Rough figures, taken from calculations and perturbed at random

Crystal; Case; Functional; Remark; Result
rutile SnO2; Ga replacing a Sn atom; approximate HSE06; -; 0/-1 thermodynamic level (from VBM) 0.68 eV
wurtzite ZnO; nearest-neighbor pair of a V_Zn vacancy and Na substituting for Zn; approximate HSE06; a level of Na_Zn may be missing; binding energy of the complex formed via Na_Zn(-1) + v_Zn(-1) → Na_Zn–v_Zn(-2) 0.11 eV